formula & method & free energy of segregation to grain boundaries [eV] \\
\hline
magnesium in molybdenum at 900 K & ML-r2SCAN meta-GGA & -0.48 \\